Machine-learning estimates, not calculations

Crystal & System & Method & Association energy for Li_Al(-1) + v_Al(0) → Li_Al–v_Al(-1) [eV] \\
\hline
sapphire (Al2O3) & Li_Al-V_Al pair & ML-predicted HSE06 & 1.03 \\